Surrogate-model predictions

[estimated DFT-HSE06] 2H-WS2 in P6_3/mmc, Si_W–Be_i pair: E_b (> 0 is attractive) for neutral pair from neutral constituents = 3.57 eV
[ML-estimated DFT-HSE06] ordered Hf0.5Zr0.5O2 in Pc, Al_Zr–P_O pair, an ordered alloy: E_b (> 0 is attractive) for (Al_Zr-P_O)′′ from Al_Zr′ + P_O′ = 0.36 eV
[ML-estimated DFT-HSE06] monoclinic HfO2, Be_Hf–C_Hf pair: E_b (> 0 is attractive) for (Be_Hf-C_Hf)^{••} from Be_Hf^{•} + C_Hf^{•} = 1.4 eV
[surrogate DFT-HSE06] Si-I, Pd_Si–Sn_Si pair: E_b (> 0 is attractive) for neutral pair from neutral constituents = 0.24 eV